| formula | symmetry | case | method | result |
|---|---|---|---|---|
| rhombohedral IrF₃(101̄1) on top of tetragonal La₂O₂Te(101), lattice match 3 | - | - | ML-r2SCAN+rVV10 with HSE06 band edges | conduction offset (film less substrate) -0.3 eV |
| La₂Pd₄Ga₃ | Cmce | - | ML-r2SCAN | resistivity times mean free path 22 ×10⁻¹⁶ Ω m² |
| Cu₃GeO₂(PO₄)₂ | P2₁/m | neutral P vacancy (V_P), phosphorus-rich environment | ML-r2SCAN | change of net moment 1.0 μB |
| Cs₂RbNbTe₄ | I4̄2m | - | ML-r2SCAN + spin-orbit coupling | conduction spin splitting 0 meV |